A fitted model's guesses:

Calculations on monoclinic CrLiO₁₂V₄ (space group C2/c) with ML-r2SCAN+U yield an average electron effective mass of 4.3 mₑ. With ML-rev-vdW-DF2, we obtain for trigonal CPd₂ (space group P3̄m1) a predicted bandgap energy of 0.00 eV. With ML-HSE, we obtain for monoclinic GeLa₂NiS₆ (space group P2₁/c) a high-frequency relative permittivity of 7.28. Calculations on ScZn on top of Si(110) with ML-r2SCAN with HSE06 band edges (remark: this method failed a lab check) yield a Schottky barrier Φn of 0.25 eV.